Machine-learning estimates, not calculations

Task: estimate the ML-estimated r2SCAN+rVV10 result for a film of P-421c Pd4Se(110) on I4/mcm ditungsten boride (001).
Answer: ideal work of separation 5.08 J m⁻²

Q: What does ML-estimated r2SCAN+rVV10 give for a film of Fm-3m cobalt disilicide (110) on C2/m Ni3Sn4(001)?
A: The ideal work of separation is 2.66 J m⁻².

Q: What does ML-estimated r2SCAN+rVV10 give for a film of I4/mcm pentatantalum trisilicide (110) on P4/mmm titanium aluminide (101)?
A: The ideal work of separation is 3.86 J m⁻².

Q: What does ML-estimated r2SCAN+rVV10 give for a film of Fm-3m actinium(100) on Im-3m tantalum(111)?
A: The ideal work of separation is 2.85 J m⁻².

Task: estimate the ML-estimated r2SCAN+rVV10 result for P63/mmc Os(10-10) on Aem2 Bi2TeO5(100) (remark: this method failed a lab check: work of separation).
Answer: ideal work of separation 1.37 J m⁻²

Q: What does ML-estimated r2SCAN+rVV10 give for a film of P63/mmc magnesium(10-10) on I4/mmm Sr2ZnN2(110) (remark: this method failed a lab check: work of separation)?
A: The ideal work of separation is 1.14 J m⁻².

Q: What does ML-estimated r2SCAN+rVV10 give for a film of Cmcm niobium monoboride (111) on P42/mnm zinc fluoride (110) (remark: this method failed a lab check: work of separation)?
A: The ideal work of separation is 1.71 J m⁻².

Q: What does ML-estimated r2SCAN+rVV10 give for a film of I4/mcm Ta5Ge3(110) on P3121 gallium arsenate (01-12) (remark: this method failed a lab check: work of separation)?
A: The ideal work of separation is 3.32 J m⁻².

Task: estimate the ML-estimated r2SCAN+rVV10 result for a film of I4/mmm Ba3In2O6(001) on P63/mmc SrAgP(10-10).
Answer: ideal work of separation 0.84 J m⁻²

Task: estimate the ML-estimated r2SCAN+rVV10 result for the platinum(111)/sodium fluoride (110) interface (remark: this method failed a lab check: a work of adhesion's change between two substrates).
Answer: ideal work of separation 0.58 J m⁻²

Q: What does ML-estimated r2SCAN+rVV10 give for a film of Fm-3m platinum(111) on Pnnm tetraindium triselenide (010) (remark: this method failed a lab check: work of separation)?
A: The ideal work of separation is 1.58 J m⁻².

Task: estimate the ML-estimated r2SCAN+rVV10 result for P63/mcm Hf5Ge3(10-10) on R-3c PrAlO3(01-12) (remark: this method failed a lab check: work of separation).
Answer: ideal work of separation 1.91 J m⁻²

Q: What does ML-estimated r2SCAN+rVV10 give for a film of P6/mmm YCu5(0001) on F-43m TiPtSn(110) (remark: this method failed a lab check: work of separation)?
A: The ideal work of separation is 3.12 J m⁻².

Q: What does ML-estimated r2SCAN+rVV10 give for a film of I4/mmm molybdenum disilicide (101) on P63/mmc zinc(0001)?
A: The ideal work of separation is 1.93 J m⁻².

Task: estimate the ML-estimated r2SCAN+rVV10 result for I41/amd Sn(100) on Pbcn MgTe2O5(110) (remark: this method failed a lab check: work of separation).
Answer: ideal work of separation 0.51 J m⁻²

Task: estimate the ML-estimated r2SCAN+rVV10 result for a film of Pm-3m TmMg(110) on I41/a strontium molybdate (001) (remark: this method failed a lab check: work of separation).
Answer: ideal work of separation 1.68 J m⁻²

Task: estimate the ML-estimated r2SCAN+rVV10 result for a film of P4/nmm tin monoxide (001) on Cmcm sodium tetrafluoroaluminate (010).
Answer: ideal work of separation 0.19 J m⁻²

Task: estimate the ML-estimated r2SCAN+rVV10 result for Fm-3m Al(111) on I4/mmm VNi3(001).
Answer: ideal work of separation 4.5 J m⁻²

Q: What does ML-estimated r2SCAN+rVV10 give for the Pt3Sn(111)/sodium chloride (110) interface (remark: this method failed a lab check: a work of adhesion's change between two substrates)?
A: The ideal work of separation is 0.5 J m⁻².

Task: estimate the ML-estimated r2SCAN+rVV10 result for a film of P63/mmc tantalum disulfide (0001) on Fm-3m lead selenide (110) (remark: this method failed a lab check: work of separation).
Answer: ideal work of separation 0.49 J m⁻²

Task: estimate the ML-estimated r2SCAN+rVV10 result for a film of P63/mmc osmium(10-11) on P42/mnm chromium dioxide (100).
Answer: ideal work of separation 2.41 J m⁻²

Task: estimate the ML-estimated r2SCAN+rVV10 result for a film of I4/mcm dicobalt boride (101) on P4/mbm Ta3B2(100).
Answer: ideal work of separation 4.83 J m⁻²

Q: What does ML-estimated r2SCAN+rVV10 give for a film of C2/m Ta2Te3(20-1) on Fm-3m rhodium(111)?
A: The ideal work of separation is 1.47 J m⁻².

Q: What does ML-estimated r2SCAN+rVV10 give for a film of Pbcn dimolybdenum carbide (010) on I4/mcm cobalt distannide (100)?
A: The ideal work of separation is 2.67 J m⁻².

Task: estimate the ML-estimated r2SCAN+rVV10 result for a film of Cm ScAl3N4(010) [wurtzite (11-20)] on R-3 manganese titanate (01-12).
Answer: ideal work of separation 2.85 J m⁻²

Task: estimate the ML-estimated r2SCAN+rVV10 result for a film of P21/m Pt6Si5(001) on P63/mmc CaIn2P2(0001) (remark: this method failed a lab check: work of separation).
Answer: ideal work of separation 2.39 J m⁻²

Q: What does ML-estimated r2SCAN+rVV10 give for the AgMg(110)/yttrium disilicate (111) interface (remark: this method failed a lab check: a work of adhesion's change between two substrates)?
A: The ideal work of separation is 1.02 J m⁻².

Task: estimate the ML-estimated r2SCAN+rVV10 result for a film of P42/mnm CoGa3(111) on Fm-3m strontium chloride (111) (remark: this method failed a lab check: work of separation).
Answer: ideal work of separation 0.39 J m⁻²

Task: estimate the ML-estimated r2SCAN+rVV10 result for the lead(111)/N-terminated Ti3AlN(001) interface (remark: this method has passed no lab check, and failed one on pairs that react).
Answer: ideal work of separation 1.41 J m⁻²

Q: What does ML-estimated r2SCAN+rVV10 give for a film of P21/c tricalcium tungstate (001) on I4/mmm terbium oxytelluride (101)?
A: The ideal work of separation is 1.46 J m⁻².

Task: estimate the ML-estimated r2SCAN+rVV10 result for a film of P63/mmc trititanium aluminide (20-21) on P-6m2 tungsten carbide (11-20).
Answer: ideal work of separation 5.51 J m⁻²

Q: What does ML-estimated r2SCAN+rVV10 give for a film of P6/mmm yttrium disilicide (10-10) on Fddd RuGa2(001) (remark: this method failed a lab check: work of separation)?
A: The ideal work of separation is 2.5 J m⁻².